ML estimates for possibly hypothetical materials (not first-principles results).

- Sc2HfTiIr4 intermetallic (Pm): ML-r2SCAN predicted band gap 0.00 eV
- CaF2(110)/ZnAl2O4(110) interface, lattice match 2: ML-r2SCAN+rVV10 with HSE06 band edges valence band offset (CaF2 relative to ZnAl2O4) -2.33 eV
- La2Zr2O7 (Fd-3m), Cl on O's site, in the growth that favours it most: ML-r2SCAN with HSE06 band edges (remark: further charges may be stable) energy of defect formation with the Fermi level at the gap centre 0.54 eV
- NbVCP (P63mc): ML-r2SCAN unscreened plasma frequency 4.35 eV
- Ac2GaSbO6 (Fm-3m), Ag on Sb's site: ML-r2SCAN with HSE06 band edges (remark: further charges may be stable) transition level ε(+/0) measured from the VBM 0.51 eV
- Hf3Si6B2N14(11-20) slab (R32): ML-r2SCAN IP 5.38 eV
- potassium sulfide (K2S) (Fm-3m): ML-r2SCAN high-frequency dielectric constant 2.92
- K4Cu2Te2S (R3): ML-r2SCAN r2SCAN-calculated ε_inf 4.15
- amorphous Si73Al16Y11 oxynitride with 33% N: ML-r2SCAN+rVV10 (remark: a learned potential made the glass) volumetric mass density 3.04 g/cm³
- Zn3NiSe3O8 (P1), temperature: 300: ML-r2SCAN κL (avg., isotopically pure, 300 K, r2SCAN-BTE) 2.37 W/m·K
- In0.375Al0.625As0.9375Sb0.0625–In0.3125Al0.6875As0.125P0.875 heterointerface on a (001) GaAs substrate: ML-HSE06 + SOC (remark: this method failed a lab check) valence band offset (In0.375Al0.625As0.9375Sb0.0625 relative to In0.3125Al0.6875As0.125P0.875) 0.71 eV
- CrMn2AlC (I-42m), (110) surface: ML-r2SCAN work function Φ 4.08 eV